Estimated by a model fitted to DFT

compound & symmetry & case & theory & remark & result \\
\hline
4H-SiC & - & single N atom replacing C with Mg substituting for C as its nearest neighbour & ML-predicted HSE06 & shallow levels aren't counted & CBM-referenced depth of ε(+3/+2) 3 eV \\
zinc-blende InP & F-43m & Be_In substitution next to Ti replacing an In atom & surrogate HSE06 & shallow levels aren't counted & E_C − ε(0/-1) 0.07 eV \\
β-Ga2O3 & - & nearest-neighbour pair of Cd occupying one Ga site and the Be_Ga substitutional defect & surrogate HSE06 & shallow levels aren't counted & transition level below conduction band (+1/0) 3.56 eV \\
fluorite CaF2 & - & complex of Cl occupying one F site and a single Ca vacancy at nearest-neighbour separation & surrogate HSE06 & shallow levels aren't counted & energy of the 0/-1 transition below the conduction band bottom 6.54 eV \\
rutile SnO2 & P42/mnm & sodium substituting for tin next to a Sr_Sn substitution & ML-HSE06 & shallow levels aren't counted & ε(+1/0) measured down from the conduction band edge 2.26 eV \\
monoclinic HfO2 & - & nearest-neighbor pair of an extra, interstitial iron atom and a fluorine atom at an interstitial site & ML-predicted HSE06 & shallow levels aren't counted & transition level below conduction band (-1/-3) 0.1 eV \\
monoclinic ZrO2 & P21/c & F on O's site next to interstitial N & estimated HSE06 & shallow levels aren't counted & E_C − ε(+4/+3) 4.32 eV \\
Hf0.5Zr0.5O2 in hafnia's polar orthorhombic form, with Hf and Zr in alternate (001) planes & - & Ta on the Hf sublattice in the first coordination shell of the P-on-Zr substitution & ML-HSE06 & shallow levels aren't counted & transition level below conduction band (+2/0) 1.36 eV \\